The following values are all machine-learning estimates of the named functional's results, rather than calculations or measurements. Some random noise has been added.

System: an extra gold atom between lattice sites at the boundary between SiGe(100) and a film of Au (remark: an idealized interface); functional: ML-r²SCAN; bulk-to-interface transfer energy (dopant energy at the best interface site minus that in the semiconductor): -2.2 eV.
The ML-HSE06 functional places the association energy for neutral pair from neutral constituents (positive = bound) for the Ag-F pair (Agᵢ–Fᵢ) in Si₂N₂O (Cmc2₁, No. 36) at 4.07 eV.
This section concerns As on Ge's site next to Sc on Si's site in zinc-blende SiGe (F-43m, an ordered alloy), whose binding energy (positive if they attract) (between neutral defects) in ML-HSE06 is 1.93 eV.
ML-r²SCAN puts the segregation energy (negative when the best interface site is more stable than a site inside the semiconductor) for a single nickel interstitial at the interface between V (bcc) and Ge(100) (remark: an idealized interface) at -1.49 eV.
Note that the ML-r²SCAN impurity-modified work of separation for a film of Os(0001) on CaF2(111) with 1.0e15 sulfur atoms per square centimetre at the interface (remark: not checked against measurements) is 0.1 J m⁻².
Going by ML-HSE06, the binding energy (positive if they attract) (between neutral defects) for Ag on Si's site next to H on Si's site in zinc-blende SiGe (F-43m, an ordered alloy) should be 1.2 eV.
The ML-HSE06 data give the binding energy E<sub>b</sub> (positive if bound) for neutral pair from neutral constituents for In on Ge's site next to interstitial Nb in alpha-quartz GeO2 (P3121) as 5.6 eV.
For the binding energy (positive if they attract) (between neutral defects) for substitutional Ca on the Ge site paired with substitutional Na on the Si site (Ca_Ge–Na_Si) in zinc-blende SiGe (long-range-ordered alloy), the ML-HSE06 value is 2.9 eV.
This section concerns a complex of an Ag-on-In substitution and a Bi-on-P substitution (Ag(In)–Bi(P)) in InP, whose binding energy (positive if they attract) (between neutral defects) in ML-HSE06 is 0.4 eV.
With exchange and correlation described by ML-r²SCAN, the interfacial dopant segregation energy for nitrogen on a host lattice site at the interface of SiGe(110) with an overlayer of Y2Au (remark: an idealized interface) is about -4.4 eV.
Our ML-HSE06 estimate of the binding energy (positive if they attract) (between neutral defects) for the (Cl_S–Ru_Mo) defect complex in 2H-molybdenum disulphide is about 1.1 eV.
In this work, the interstitial detachment energy (cost of moving the added interstitial far from the cluster, all species neutral) for the platinum interstitial bound to a cluster of one P substituted next to a vacancy in diamond-cubic Ge (Fd-3m) at the ML-HSE06 level is 3.7 eV.
The binding energy (positive if they attract) (between neutral defects) that ML-HSE06 assigns to the Zr interstitial neighboring Sc substituting for Cu (Zr_{i}–Sc_{Cu}) in cuprite (Cu2O) is about 2.08 eV.
The minimum segregation energy (interface minus semiconductor interior, at the most favourable site) obtained with ML-r²SCAN for one indium atom in place of a host Ge atom at the buried interface of VIr3-covered Ge(100) (remark: an idealized interface) is about -1.6 eV.
